Estimates for ideal, clean interfaces

crystal  theory  work per unit area to separate the interface into two free surfaces [J/m²]
monoclinic hafnium oxide (10$\bar{1}$)/CaZn$_2$As$_2$(10$\bar{1}$1) stack  ML-predicted r2SCAN+rVV10  0.96
platinum(111)/Co$_2$FeAl(100) stack  ML-predicted r2SCAN+rVV10  4.89